Estimated by a model fitted to DFT

{"compound": "hexagonal Ti3Se4(10-10)/cubic RuAl(111)", "method": "ML-estimated r2SCAN+rVV10", "W_sep [J/m2]": 3.33}
{"compound": "cubic NiAl(110)/AlB2-type YSi2(10-10)", "method": "ML-estimated r2SCAN+rVV10", "W_sep [J/m2]": 2.43}
{"compound": "Pt3Sn(111) on ZrO2(101) (tetragonal zirconia structure)", "method": "ML-estimated r2SCAN+rVV10", "remark": "this method failed a lab check: a work of adhesion's change between two substrates", "W_sep [J/m2]": 0.93}
{"compound": "δ-Ni2Si(101)/orthorhombic BaPd(010)", "method": "ML-estimated r2SCAN+rVV10", "W_sep [J/m2]": 1.91}
{"compound": "Cmcm Pd3S(001) on C2/c Pd5B2(100)", "method": "ML-estimated r2SCAN+rVV10", "W_sep [J/m2]": 2.9}
{"compound": "tetragonal Nb5Se4(100)/cubic GaAs(110)", "method": "ML-estimated r2SCAN+rVV10", "remark": "this method failed a lab check: work of separation", "W_sep [J/m2]": 0.41}
{"compound": "Pm-3m TlCl(110) on Pm-3m KMgH3(110)", "method": "ML-estimated r2SCAN+rVV10", "W_sep [J/m2]": 0.7}
{"compound": "rock-salt ThP(100)/rutile CoF2(101)", "method": "ML-estimated r2SCAN+rVV10", "remark": "this method failed a lab check: work of separation", "W_sep [J/m2]": 1.24}
{"compound": "R-3m RbDyS2(0001) on P4/mmm K2PdCl4(100)", "method": "ML-estimated r2SCAN+rVV10", "W_sep [J/m2]": 0.74}
{"compound": "anti-ThCr2Si2-type Gd2BiO2(101)/monoclinic HfS3(001)", "method": "ML-estimated r2SCAN+rVV10", "remark": "this method failed a lab check: work of separation", "W_sep [J/m2]": 1.02}
{"compound": "orthorhombic perovskite SrRuO3(100)/perovskite NdScO3(100)", "method": "ML-estimated r2SCAN+rVV10", "remark": "this method failed a lab check: work of separation", "W_sep [J/m2]": 3.34}
{"compound": "orthorhombic Pd7Se4(010)/tetragonal RuIn3(101)", "method": "ML-estimated r2SCAN+rVV10", "remark": "this method failed a lab check: work of separation", "W_sep [J/m2]": 2.47}
{"compound": "tetragonal W2B(211)/rhombohedral Cs2O(10-14)", "method": "ML-estimated r2SCAN+rVV10", "remark": "this method failed a lab check: work of separation", "W_sep [J/m2]": 1.47}
{"compound": "orthorhombic CoB(001)/fluorite ThO2(111)", "method": "ML-estimated r2SCAN+rVV10", "remark": "this method failed a lab check: work of separation", "W_sep [J/m2]": 1.26}
{"compound": "orthorhombic NiSi(001)/tetragonal Na2HgO2(001)", "method": "ML-estimated r2SCAN+rVV10", "remark": "this method failed a lab check: work of separation", "W_sep [J/m2]": 2.22}
{"compound": "Rh(111) on LaAlO3(11−20) (rhombohedral perovskite structure)", "method": "ML-estimated r2SCAN+rVV10", "remark": "this method failed a lab check: a work of adhesion's change between two substrates", "W_sep [J/m2]": 1.47}